- Ca2Ga2O5(010) (Ima2)/WSe2(0001) (P63/mmc) stack: ML-r2SCAN+rVV10 with HSE06 band edges valence offset (film less substrate) -1.98 eV